Machine-learning estimates, not calculations

{"formula": "Fm-3m Pd(100) on R-3m TlSbTe2(01-12)", "xc": "ML-r2SCAN+rVV10", "remark": "this method failed a lab check: work of separation", "work of separation per unit area [J/m²]": 2.53}
{"formula": "TbAs(100) on ErSb(100)", "xc": "ML-r2SCAN+rVV10", "work of separation per unit area [J/m²]": 0.97}
{"formula": "cubic La(100) on HfN(100)", "xc": "ML-r2SCAN+rVV10", "work of separation per unit area [J/m²]": 2.18}
{"formula": "HfSe2(0001) on BaMg2P2(0001)", "xc": "ML-r2SCAN+rVV10", "work of separation per unit area [J/m²]": 0.47}